Rough figures, taken from calculations and perturbed at random.

Turning to Hf on Ge's site next to Y on Ge's site in alpha-quartz GeO2 (P3121) (remark: Hf_Ge–Y_Ge(-1) is lower with its parts further apart; Y_Ge can rearrange into a lower defect), the approximate HSE06 binding energy of the complex (isolated defects minus complex) for Fermi level at the conduction band minimum amounts to 0.0 eV.
With approximate PBE0, the donor level (0/+1) above E_v for a Fe substitutional on Al (Fe(Al)) in sapphire (Al2O3) is 1.68 eV.
Within the approximate r2SCAN+rVV10 with HSE06 band edges approximation, the valence band offset (bottom layer relative to the top layer) for 1L-ZrNI/1L-BiTeI (remark: this method failed a lab check: barrier for holes) takes the value -1.08 eV.
Turning to a Ti5Sn3/6H-SiC (000-1) Schottky junction (remark: this method failed its lab check), the approximate r2SCAN with HSE06 band edges n-type barrier height amounts to about 1.29 eV.
When the Al0.25Ga0.75N/GaN(0001) heterojunction with an interfacial F interstitial (at a coverage of 2.85 × 10¹⁴ atoms cm⁻²) is treated with approximate HSE06, the segregation energy E_seg from the GaN interior is -0.20 eV.
The approximate HSE06 prediction for the energy to move the impurity from the Si0.75Ge0.25 interior to the silicon interior of substitutional Se on Ge or Si sites at the Si/Si0.75Ge0.25(001) heterointerface (at a coverage of 1.66 × 10¹⁴ atoms cm⁻²) (remark: the alloy is an ordered stand-in) is -0.1 eV.
System: Pb substituting for Ge or Si at the Si0.5Ge0.5/Si(001) heterointerface (at a coverage of 1.69 × 10¹⁴ atoms cm⁻²) (remark: the alloy is an ordered stand-in); functional: approximate r2SCAN; solute partitioning energy from silicon into Si0.5Ge0.5: 0.0 eV.
Checked the approximate HSE06 segregation energy E_seg from the GaP interior for H as an interstitial at the interface of GaP on Si(001) (1.69×10¹⁴ per cm²) and got about -0.33 eV.
System: Si migration by the vacancy mechanism in ZnTe (F-43m, zinc-blende, on Zn's site, paired with a vacancy of Zn, charge 0); functional: approximate HSE06; highest saddle-point energy for solute jumps: 1.63 eV.
For HfN (100)/monolayer WSe2, the approximate r2SCAN+rVV10 unrelaxed work of separation W_sep is about 1.1 J m-2.
With approximate HSE06, the double donor level (+1/+2) below E_c for Se on a lattice site (Se(Si)) in Si is 0.1 eV.
The approximate HSE06+SOC value of the conduction band offset (second layer relative to the first layer) for In0.25Ga0.75As0.8125Sb0.1875/GaAs0.4375Sb0.5625 on InP(001) is about 0.36 eV.
The metastable acceptor ionization energy (−1/0) obtained with approximate HSE06 for C on O's site next to a vacancy of O in HfO2 (Pca21) is about 4.71 eV.
Density functional theory with approximate HSE06 puts the acceptor level (−1/0) below E_c for the Sc-Li pair (Sc(Ga)–Li(Ga)) in GaN at 2.31 eV.
